{"formula": "Sr2ScO4", "sg": "#139", "xc": "ML-DFT (r2SCAN)", "remark": "without LO-TO splitting", "top optical phonon [cm⁻¹]": 594}
{"formula": "Ca3Au3Sb4", "sg": "#220", "xc": "ML-r2SCAN+rVV10", "remark": "without LO-TO splitting", "top optical phonon [cm⁻¹]": 172}
{"formula": "orthorhombic perchlorate of potash", "xc": "ML-hybrid DFT (HSE06)", "remark": "without LO-TO splitting", "top optical phonon [cm⁻¹]": 1209}
{"formula": "Y3Mg2ScS8", "sg": "#166", "xc": "ML-DFT (r2SCAN)", "remark": "without LO-TO splitting", "top optical phonon [cm⁻¹]": 355}
{"formula": "C2H10F10Rh2Ir2", "sg": "C2/c", "xc": "ML-r2SCAN+rVV10", "remark": "without LO-TO splitting", "top optical phonon [cm⁻¹]": 3389}
{"formula": "zinc selenite", "sg": "#5", "xc": "ML-DFT (r2SCAN)", "remark": "without LO-TO splitting", "top optical phonon [cm⁻¹]": 850}
{"formula": "MnTi7O16", "sg": "#2", "xc": "ML-DFT (r2SCAN)", "remark": "without LO-TO splitting", "top optical phonon [cm⁻¹]": 829}
{"formula": "Bi2GeS5", "sg": "#36", "xc": "ML-r2SCAN+rVV10", "remark": "without LO-TO splitting", "top optical phonon [cm⁻¹]": 430}